Approximate values from a learned model (not simulated directly):

ML-r2SCAN+rVV10 predicts that Ba5La3Pr2As2P3O5 (P212121) has a hole effective mass m_p* of 0.6 mₑ.
ML-r2SCAN+rVV10 predicts that Ba2Ag2USe5 (C2/m) has a hole effective mass m_p* of 1.4 mₑ.
ML-r2SCAN+rVV10 gives ZnHg2KSe4 (P21/c) a hole effective mass m_p* of 1.9 mₑ.
ML-r2SCAN+rVV10 predicts that Ba2VO4 (P21/m) has a hole effective mass m_p* of 18 mₑ.
ML-DFT (r2SCAN) gives Rb2Ca2CeUH2O10 (C2) a hole effective mass m_p* of 6 mₑ.
ML-r2SCAN+rVV10 gives C23H27IO4 (P1) a hole effective mass m_p* of 13 mₑ.
ML-DFT (r2SCAN) predicts that ErCrO4(OI) (P21/c) has a hole effective mass m_p* of 4 mₑ.
ML-DFT (r2SCAN) predicts that Ga16CON14 (P-4m2) has a hole effective mass m_p* of 1.3 mₑ.
ML-r2SCAN+rVV10 gives CaBr2 (P42/mnm) a hole effective mass m_p* of 1.6 mₑ.
ML-DFT (r2SCAN) predicts that Sr3Cl2F4 (P4/nmm) has a hole effective mass m_p* of 3 mₑ.
ML-DFT (r2SCAN) gives LiCuAl2S4 (Pc) a hole effective mass m_p* of 4 mₑ.
ML-DFT (r2SCAN) gives NaAg2GaCl6 (R3) a hole effective mass m_p* of 4 mₑ.
ML-DFT (r2SCAN) gives LaSc7Zn8Ga8S32 (P21) a hole effective mass m_p* of 2.0 mₑ.
ML-DFT (r2SCAN) gives RbSc(TiO3)2 (C2/c) a hole effective mass m_p* of 4 mₑ.
ML-r2SCAN+rVV10 predicts that K2Sc2TiSe6 (C2/m) has a hole effective mass m_p* of 0.5 mₑ.
ML-DFT (r2SCAN) predicts that GaTa3N6 (R-3) has a hole effective mass m_p* of 1.1 mₑ.
ML-DFT (r2SCAN) predicts that Sr2O3 (Pmn21) has a hole effective mass m_p* of 4 mₑ.
ML-DFT (r2SCAN) gives Cs2In2FeSb4As3 (I4) a hole effective mass m_p* of 1.5 mₑ.
ML-r2SCAN+rVV10 predicts that AlBr2Cl (Fddd) has a hole effective mass m_p* of 2.0 mₑ.
ML-r2SCAN+rVV10, averaged at 300 K predicts that AuTaO4 (Cmmm) has a mean hole effective mass m_h* of 1.6 mₑ.
ML-DFT (r2SCAN) predicts that CaInHg2Pb2F17 (P321) has a hole effective mass m_p* of 7 mₑ.
ML-DFT (r2SCAN) predicts that CsRbRh2Se4 (I4/m) has a hole effective mass m_p* of 2.3 mₑ.
ML-r2SCAN+rVV10 gives BaBeCdHgTe4 (I-42d) a hole effective mass m_p* of 0.6 mₑ.
ML-r2SCAN+rVV10 predicts that CsGdCoSe3 (Cmcm) has a hole effective mass m_p* of 1.3 mₑ.
ML-DFT (r2SCAN) gives TiZnAl5As7 (P1) a hole effective mass m_p* of 0.9 mₑ.
ML-DFT (r2SCAN) predicts that Hg2PO3F (Ibam) has a hole effective mass m_p* of 0.8 mₑ.
ML-DFT (r2SCAN) gives AmMoO4Br (P-1) a hole effective mass m_p* of 5 mₑ.
ML-r2SCAN+rVV10 predicts that Bi3GaSe6 (P21/m) has a hole effective mass m_p* of 1.0 mₑ.
ML-r2SCAN+rVV10 predicts that Ba4WN4Cl2 (P21/m) has a hole effective mass m_p* of 5 mₑ.
ML-r2SCAN+rVV10 predicts that Si6H7BrN2O3Ba (P21/c) has a hole effective mass m_p* of 2.9 mₑ.
ML-DFT (r2SCAN) predicts that C12H22BN (I-4) has a hole effective mass m_p* of 11 mₑ.
ML-DFT (r2SCAN) predicts that Cs3IrF7 (Cm) has a hole effective mass m_p* of 25 mₑ.